Within ML-HSE06, amorphous Ge24Si19Sb13Se29Te15 (remark: a learned potential made the glass) is found to have an estimated gap without tail states of 1.61 eV. Within ML-r2SCAN+D3, a-As24Sb13Se63 (at.%) (remark: a learned potential made the glass) is found to have an estimated gap without tail states of 1.54 eV. a-(Sc2O3)0.3(SiO2)0.443(La2O3)0.129(TiO2)0.129 was studied in ML-HSE06 (remark: a learned potential made the glass), where its estimated gap with tail states equals 4.94 eV. Within ML-r2SCAN+D3, amorphous As15Si9S49Se27 (remark: a learned potential made the glass) is found to have an estimated gap without tail states of 2.07 eV.